Estimates, from a fitted model

Columns: ML-estimated elastic constant c13 [GPa]; ML-estimated volume modulus [GPa]; ML-estimated total thermal conductivity [W/(m K)]
Pt0.4Mg0.6, 54, 100, 61
Zn3Tl2F12, 52, 70, 2.2
CuH2, 55, 60, 5.9
Nb5LaSi2 [I4/mcm], 90, 140, 11
Ba0.0376Ca0.9024Cd0.81Te1.17O6, 58, 100, 3.6
Mg0.8Mn0.2O2Rb2, 27.2, 44, 1.3
Y0.05Lu0.95, 24.7, 48, 13
Ni3Ga2V4O16, 86, 120, 3.0
Eu4P2O, 26.3, 58, 1.6
Na4O3, 24.8, 50, 4.0
Dy2GeO4, 70, 120, 2.4
PdSr2Se4, 26.5, 46, 1.2
AlAg5Se3S, 44.3, 50, 0.24
Te0.6S0.4, 21.5, 18, 1.6
BiYSe2O, 31.5, 65, 1.5
PrRbO2, 30.6, 75, 2.6